Machine-learning estimates, not calculations

1. Cmc21 K2Se3(100) on P21/c As2Se3(010): ML-predicted r2SCAN+rVV10 ideal work of separation 0.29 J/m²
2. Ta(110) in contact with La-ended X1 oxyorthosilicate-type La2SiO5(010): ML-predicted r2SCAN+rVV10 (remark: this method failed a lab check: a work of adhesion's change between two substrates) ideal work of separation 1.75 J/m²
3. SrZnO2(001) [Pnma] with an AlF3(11-20) [R-3c] overlayer: ML-predicted r2SCAN+rVV10 ideal work of separation 1.55 J/m²
4. NdS2(010) [P2_1/c] with a NaErS2(10-14) [R-3m] overlayer: ML-predicted r2SCAN+rVV10 ideal work of separation 0.73 J/m²
5. Fm-3m Rh(111) on P-3m1 SrZn2As2(0001): ML-predicted r2SCAN+rVV10 (remark: this method failed a lab check: work of separation) ideal work of separation 2.45 J/m²
6. Fm-3m CoO(100) on I-42d MgGeP2(001): ML-predicted r2SCAN+rVV10 ideal work of separation 0.72 J/m²
7. Pm-3m ScPd3(110) on Cc Cu2SiSe3(010): ML-predicted r2SCAN+rVV10 (remark: this method failed a lab check: work of separation) ideal work of separation 2.27 J/m²
8. Ag(110) [Fm-3m] with a TaN(10-10) [P-62m] overlayer: ML-predicted r2SCAN+rVV10 ideal work of separation 2.56 J/m²
9. Sn(100) on Si2N2O(010) (sinoite structure): ML-predicted r2SCAN+rVV10 (remark: this method failed its lab check) ideal work of separation 1.12 J/m²
10. ZrO2(100) [P4_2/nmc] with a K2Se(111) [Fm-3m] overlayer: ML-predicted r2SCAN+rVV10 ideal work of separation 0.49 J/m²
11. IrGe4(10-11) [P3_121] with a ZrRu(110) [Pm-3m] overlayer: ML-predicted r2SCAN+rVV10 ideal work of separation 3.27 J/m²
12. R-3m B6As(01-12) on P63/mmc MoTe2(0001): ML-predicted r2SCAN+rVV10 ideal work of separation 0.49 J/m²